# Properties predicted by machine learning for possibly hypothetical materials (not first-principles results)

| crystal | method | remark | work of separation [J/m²] |
|---|---|---|---|
| cubic Pd3Sn (111) grown on CsCl-type LiTl (100), coincidence cell 4 | ML-r²SCAN+rVV10 | this method failed a lab check | 1.98 |